# Neural-network predictions for possibly hypothetical materials (not calculations)

As6W3Se2S21 (P1, #1)
functional: ML-HSE
estimated band gap: 1.88 eV

Os(0001) on Ti-ended Ti3AlC2(0001) (312 MAX structure)
functional: ML-r²SCAN+rVV10
remark: this method failed a lab check
work of separation: 5.91 J/m²

La3InTe2Pt2S (P-6m2, #187)
functional: ML-rev-vdW-DF2
formation energy: -1.38 eV/atom

1L PtTe2/VS2
functional: ML-r²SCAN+rVV10 with HSE06 band edges
remark: this method failed a lab check
electron barrier: 0.91 eV

orthorhombic Sb2S3(100) grown on monoclinic Ga2O3(100)
functional: ML-r²SCAN+rVV10 with HSE06 band edges
valence offset (film less substrate): 2.04 eV

film of NbAl3 on GaSb(001)
functional: ML-r²SCAN with HSE06 band edges
remark: this method failed a lab check
electron barrier: 0.34 eV

a-Y0.5Si0.5O1.5N0.17/GaN interface
functional: ML-r²SCAN with hybrid band edges
remark: a learned potential made the glass; this method failed a lab check
electron barrier: 2.55 eV

beta-antimony sesquioxide, F-on-O substitution
functional: ML-r²SCAN with HSE06 band edges
remark: further charges may be stable
transition level above valence band (0/-1): 2.71 eV

amorphous B2O3–Nb2O5–SiO2 (41.6 mol% B2O3, 35.4 mol% Nb2O5, 23 mol% SiO2)
functional: ML-r²SCAN+rVV10
remark: a learned potential made the glass
Young's modulus: 49.9 GPa

Ba2MgAs2 (Cmc2_1, #36), Rb-on-Ba substitution, growth conditions giving the lowest defect formation energy
functional: ML-r²SCAN+rVV10 with HSE06 band edges
remark: further charges may be stable
formation energy with Fermi level in mid gap: 0.57 eV

HoTiO3 (Pnma), (100) surface, from the bulk band edges
functional: ML-r²SCAN+U
remark: 4f levels left out
ionization potential: 3.42 eV

Ba2GdO4(101) (I4/mmm, #139)
functional: ML-r²SCAN
work function: 3.57 eV

Li2PdO2 (Immm), Pd on Li's site
functional: ML-DD-RSH-CAM
remark: further charges may be stable
transition level above valence band (0/-1): 3.53 eV

amorphous SiO2–Al2O3–La2O3 (66.7 mol% SiO2, 24 mol% Al2O3, 9.3 mol% La2O3)
functional: an ML model of a learned potential
density: 3.05 g/cm³

amorphous HfO2–Al2O3–ZrO2–Y2O3 (61.5 mol% HfO2, 15.4 mol% Al2O3, 20.1 mol% ZrO2, 3 mol% Y2O3)
functional: ML-r²SCAN+rVV10
remark: a learned potential made the glass
formation energy: -3.61 eV/atom

Al0.8125Ga0.1875As0.8125P0.1875/Ge on GaAs(001)
functional: ML-HSE06 + SOC
remark: this method failed a lab check
hole barrier from the first layer into the second: -1.18 eV